# ML estimates (not calculations)

| compound | symmetry | system | theory | result |
|---|---|---|---|---|
| Pd5Ag2Bi | I4/mmm | - | ML-r²SCAN | Debye characteristic temperature 235 K |
| Li8TiS6 | P6_3cm, No. 185 | neutral missing S atom | ML-r2SCAN+rVV10 | total magnetic moment change ΔM upon vacancy formation 0.003 Bohr magnetons |
| Lu2AuB6 | Pbam | - | ML-r²SCAN | ε2 at 0.75 eV excluding the intraband (Drude) term 38.7 |
| KMnS2 | I-4m2, No. 119 | - | ML-r2SCAN+rVV10 | P-wave velocity VP 4.61 km s⁻¹ |